Rough figures, taken from calculations and perturbed at random.

Applied to C2/m As2Te3(001) on P63/mmc InSe(0001), approximate r2SCAN+rVV10 gives the work of separation W_sep as about 0.73 J/m2.
Approximate r2SCAN+rVV10 with HSE06 band edges | NiGe(001) (Pnma) on top of CdTe(100) (F4̄3m) (remark: this method failed a lab check: a barrier's change between two metals on one substrate) | Schottky barrier height for holes | 0.98 eV
The table lists the approximate r2SCAN meta-GGA unrelaxed W_sep for crystalline Hf3Pd on amorphous ZrO2 (remark: a learned potential made the glass) as about 4.6 J/m2.
The entry for Sc-site Zr in cubic scandium oxide (#206) records the approximate HSE06 hybrid DFT metastable charge-state transition level (0/1+) under the CBM as about 1.25 eV.
The approximate HSE06 hybrid DFT number for the E_seg (from bulk Si) of GaP on Si(001) with S incorporated on Si sites at the interface (incorporated dose: 1.69x10^14 at/cm2) is -0.4 eV.
Within the approximate HSE06 hybrid DFT approximation, the association energy (positive = bound) for neutral defects for Ga-site Ti adjacent to O-site F in beta-gallium oxide (#12) takes the value -0.1 eV.
The approximate PBE0 number for the charge-state transition level (1-/0) referenced to the VBM of Hf-site W adjacent to O-site F in HZO (#7, ordered alloy structure) is about 5.06 eV.
This section concerns S for Si in plane 4 (site 8, with 4 Si as neighbours) at a contact of amorphous Ti0.50Si0.50 on Si, wide sample 7, whose segregation energy relative to the bulk in approximate r2SCAN (VASP, unrelaxed) is -0.5 eV.
System: substitutional Tl on Ge or Si sites at the Ge/Si₀.₂₅Ge₀.₇₅(001) interface (incorporated dose: 1.59x10^14 at/cm2) (remark: the alloy is an ordered stand-in); functional: approximate r2SCAN meta-GGA; interfacial segregation energy relative to bulk Si₀.₂₅Ge₀.₇₅: -0.1 eV.
Next is LaAlO₃(110) (Pm3̄m) deposited on SiO₂(101̄0) (P3₂21), where approximate r2SCAN+rVV10 with HSE06 band edges puts the conduction band discontinuity ΔEc (positive if higher in LaAlO₃) at -1.25 eV.
